Predictions of a model fitted to DFT

Crystal & Method & Remark & Hole barrier from the first layer into the second [eV] \\
\hline
Si0.3125Ge0.59375Sn0.09375/Si0.25Ge0.75 on Si0.8125Ge0.1875(001) & ML-HSE06 with spin–orbit coupling & this method failed a lab check & 0.17 \\